Estimates, from a fitted model

Columns: ML-estimated stiffness coefficient C13 [GPa]; ML-estimated thermal conductivity [W/(m K)]; ML-estimated enthalpy of formation ΔH_f [eV atom⁻¹]
KLi0.97F0.03SO4 22.6 1.5 -2.15
GeC (P6_3mc) 54 440 0.12
GeBi12Se10S10 20.7 0.55 -0.34
Ba3Fe2MoO9 90 2.8 -2.55
aluminum scandium nitride (Al0.34Sc0.66N) 110 9 -1.93
GaP0.99O0.01 62 56 -0.52
sodium arsenide (NaAs3) 14.6 1.7 -0.19
F2 2.73 2.3 -0.22
Al0.42Sc0.58N 113 9 -1.89
C3Ga5O12 72 3.7 -1.87
CaCo(CO3)2 65 4.1 -2.01
As2Se2O9 34.5 4.2 -1.15
manganese germanide (MnGe2) 28.1 11 -0.07
cesium scandium fluoride (Cs3Sc2F9) (P6_3/mmc) 16.3 1.4 -3.76
nickel boride (Ni4B5) 173 32 -0.25
AlS (P63/mmc) 10.4 12 -1.24
Li2CaY2H2F12 44.0 1.7 -3.56
Ho0.25Y0.75 intermetallic 22.3 11 -0.08
Mo5SiGa2 (I4/mcm) 146 15 -0.28